Q: What does ML-r²SCAN give for Li2OsSi in I4/mmm?
A: The cohesive energy with spin-orbit coupling is 4.03 eV/atom.

Task: estimate the ML-r²SCAN result for orthorhombic Ag5Ca6Se in Cmmm.
Answer: cohesive energy with spin-orbit coupling 2.99 eV/atom